monoclinic InW₂O₂F₆ (space group Cm) | ML-r²SCAN+U | single-crystal elastic constant C12: 17 GPa
rhombohedral Mg₂In₂Se₅ (space group R3m) | ML-DFT-r2SCAN | cohesive energy E_c: 3.3 eV per atom
monoclinic Mg₃AlAg₃Ir (space group P2/c) | ML-DFT-r2SCAN | resistivity–mean free path product along the worst axis: 19 ×10⁻¹⁶ Ω m²
BP(110) with a CsCl(110) overlayer | ML-r²SCAN+rVV10 | shortest distance across the interface: 3.6 angstrom
hexagonal WSeS (tungsten sulfoselenide) (space group P6̄m2) | ML-r²SCAN+rVV10 shifted to the HSE06 gap | predicted blueshift of the absorption onset from the bandgap: 0.86 eV
monoclinic Li₃La₂RhO₆ (space group C2/m) | ML-r²SCAN shifted to the HSE06 gap | refractive index n (λ = 589 nm): 2.1
RuZn3 on AlGaAs2(110) | ML-r²SCAN with HSE06 band edges (remark: this method failed a lab check) | E_F − E_v at the interface: 0.9 eV
orthorhombic TiIrP (space group Amm2) | ML-DFT-r2SCAN | dielectric loss factor ε″ at 633 nm wavelength: 25
SeS3 (space group P21/c), at 300 K | ML-DFT-r2SCAN | phonon frequency below which 90% of the heat is carried: 158 1/cm
trigonal TiNb₂V₂Pt₂W (space group P3m1) | ML-DFT-r2SCAN | Debye sound velocity v_D: 3.2 km s⁻¹
HfPdSe4 (space group P2/m) | ML-r²SCAN+rVV10 | speed of longitudinal sound waves: 3.0 km s⁻¹
monoclinic RbLaSiS₄ (space group P2₁/m) | ML-r²SCAN+rVV10 | V/N: 26 Å³ per atom
rhombohedral HfNF (space group R3̄m), calculated at 300 K | ML-r²SCAN+rVV10 | percentage of κ_lat carried by phonon coherences: 4
monoclinic Al₃MoO₆ (space group P2/m) | ML-DFT-r2SCAN | electron polaron coupling constant α: 1.8
orthorhombic Y₄NbAlSi₄ (space group Cmce) | ML-DFT-r2SCAN | B/G ratio: 1.5
tetragonal ScMgNb (space group P4/nmm) | ML-DFT-r2SCAN | single-crystal elastic constant C12: 30 GPa